Estimates for ideal, clean interfaces

Within ML-r2SCAN+rVV10, Hg3S2Cl2 (100) (I213) with an InBr (010) (Cmcm) overlayer is found to have a work of separation of 0.6 J/m².

P-3m1 Ta2C(0001) on P4/nmm CuMnAs(100) was studied in ML-r2SCAN+rVV10, where its work of separation equals 3.75 J/m².

GaF3 (10-14) (R-3c) with a FeCo (110) (Pm-3m) overlayer was studied in ML-r2SCAN+rVV10 (remark: this method failed a lab check: work of separation), where its work of separation equals 1.37 J/m².

Within ML-r2SCAN+rVV10, P4/nmm InBi(001) on R-3m CuGaO2(01-12) (remark: this method failed a lab check: work of separation) is found to have a work of separation of 0.49 J/m².

PtSn (10-11) (P63/mmc) with a Ti2O3 (11-20) (R-3c) overlayer was studied in ML-r2SCAN+rVV10, where its work of separation equals 1.58 J/m².

BaSe (100) (Fm-3m) with a Ti9Se2 (010) (Pbam) overlayer was studied in ML-r2SCAN+rVV10 (remark: this method failed a lab check: work of separation), where its work of separation equals 0.91 J/m².

Fm-3m TaN(100) on R-3c Zr3O(11-23) was studied in ML-r2SCAN+rVV10, where its work of separation equals 3.35 J/m².

PbF2 (110) (Fm-3m) with a Sr2GeSe4 (100) (Ama2) overlayer was studied in ML-r2SCAN+rVV10, where its work of separation equals 0.65 J/m².

Within ML-r2SCAN+rVV10, BaTiO3 (100) (P4mm) with a Ni2B (101) (I4/mcm) overlayer (remark: this method failed a lab check: work of separation) is found to have a work of separation of 1.84 J/m².

Within ML-r2SCAN+rVV10, Pnma Ir2Si(100) on F-43m BeS(110) (remark: this method failed a lab check: work of separation) is found to have a work of separation of 1.35 J/m².

Within ML-r2SCAN+rVV10, Fm-3m Au(111) on P-3c1 Mg4Ta2O9(0001) (remark: this method failed a lab check: work of separation) is found to have a work of separation of 0.89 J/m².

Cu3Al (100) (Pmmn) with a HfB2 (0001) (P6/mmm) overlayer was studied in ML-r2SCAN+rVV10, where its work of separation equals 4.24 J/m².

Ba5Nb4O15 (0001) (P-3m1) with a RhTe (10-10) (P63/mmc) overlayer was studied in ML-r2SCAN+rVV10 (remark: this method failed a lab check: work of separation), where its work of separation equals 0.35 J/m².

Cd (0001) (P63/mmc) with a Ba2Nb5O9 (001) (P4/mmm) overlayer was studied in ML-r2SCAN+rVV10, where its work of separation equals 0.89 J/m².

Within ML-r2SCAN+rVV10, Ru5Si3 (010) (Pbam) with a Ti3SiC2 (0001) (P63/mmc) overlayer is found to have a work of separation of 5.16 J/m².

Mo(110) on C(110) (diamond structure) was studied in ML-r2SCAN+rVV10 (remark: this method failed its lab check), where its work of separation equals 5.64 J/m².

P63/mcm Nb5N6(10-10) on P43212 ZnP2(001) was studied in ML-r2SCAN+rVV10 (remark: this method failed a lab check: work of separation), where its work of separation equals 1.92 J/m².

BeTe (100) (F-43m) with a NbPd3 (001) (I4/mmm) overlayer was studied in ML-r2SCAN+rVV10 (remark: this method failed a lab check: work of separation), where its work of separation equals 2.66 J/m².

Within ML-r2SCAN+rVV10, RuAl(110) on TaN-ended Ta2N(−12−11) (ε-Fe2N structure) (remark: this method has passed no lab check, and failed one on pairs that react) is found to have a work of separation of 4.39 J/m².

Within ML-r2SCAN+rVV10, Ti2GaC (0001) (P63/mmc) with a C (0001) (P63/mmc) overlayer is found to have a work of separation of 2.27 J/m².

P63/mmc Zn(10-10) on I41/amd TiO2(101) was studied in ML-r2SCAN+rVV10 (remark: this method failed a lab check: work of separation), where its work of separation equals 0.53 J/m².

Within ML-r2SCAN+rVV10, CdS (0001)B (P63mc) with a NiMnSb (111) (F-43m) overlayer (remark: this method failed a lab check: work of separation) is found to have a work of separation of 1.85 J/m².

CuGaTe2 (110) (I-42d) with a SrMg (110) (Pm-3m) overlayer was studied in ML-r2SCAN+rVV10 (remark: this method failed a lab check: work of separation), where its work of separation equals 1.52 J/m².

Within ML-r2SCAN+rVV10, R-3c LaCuO3(01-12) on I4/mmm HfH2(101) is found to have a work of separation of 5.67 J/m².